# Values estimated by a neural network for materials that may not exist (not calculations)

When the CsCl-type TiTc(100)/orthorhombic BiVO4(010) interface is calculated with ML-r2SCAN+rVV10 with HSE06 band edges (remark: this method failed a lab check), the electron injection barrier is 0.39 eV.
When Pm-3m MgAg(110) on F-43m LiZnP(110) is calculated with ML-r2SCAN+rVV10 with HSE06 band edges (remark: this method failed a lab check), the electron injection barrier is 0.84 eV.
We ran ML-r2SCAN+rVV10 with HSE06 band edges on P63/mmc NbSe2(0001) on Pnma BaCO3(001) (remark: this method failed a lab check) and found that its electron injection barrier is 5.22 eV.
When the NaCl-type ThP(100)/cubic SrTiO3(100) interface is calculated with ML-r2SCAN+rVV10 with HSE06 band edges (remark: this method failed a lab check), the electron injection barrier is 0.16 eV.
We ran ML-r2SCAN+rVV10 with HSE06 band edges on Fm-3m Au(111) on R-3m MgAl2Se4(0001) (remark: this method failed a lab check) and found that its electron injection barrier is 0.90 eV.
We ran ML-r2SCAN+rVV10 with HSE06 band edges on the rutile-type RuO2(101)/tetragonal CdAs2(100) interface (remark: this method failed a lab check) and found that its electron injection barrier is 0.36 eV.
When the hexagonal Zn(0001)/orthorhombic SrZrO3(010) interface is calculated with ML-r2SCAN+rVV10 with HSE06 band edges (remark: this method failed a lab check), the electron injection barrier is 1.69 eV.
We ran ML-r2SCAN+rVV10 with HSE06 band edges on P6/mmm TaB2(0001) on I4mm Pb2ZrTiO6(110) [perovskite (100)] (remark: this method failed a lab check) and found that its electron injection barrier is 0.49 eV.
We ran ML-r2SCAN+rVV10 with HSE06 band edges on the orthorhombic Nb5B6(010)/hexagonal CdS(0001)B interface, lattice match 2 (remark: this method failed a lab check) and found that its electron injection barrier is 0.12 eV.
When the hexagonal Zr(10-11)/rhombohedral Bi2Se3(0001) interface is calculated with ML-r2SCAN+rVV10 with HSE06 band edges (remark: this method failed a lab check), the electron injection barrier is -0.48 eV.
We ran ML-r2SCAN+rVV10 with HSE06 band edges on the cubic NiAl(110)/tetragonal Ba2SnO4(001) interface (remark: this method failed a lab check) and found that its electron injection barrier is 0.84 eV.
When the hexagonal Ti(0001)/α-GaF3(01-12) interface is calculated with ML-r2SCAN+rVV10 with HSE06 band edges (remark: this method failed a lab check), the electron injection barrier is 0.98 eV.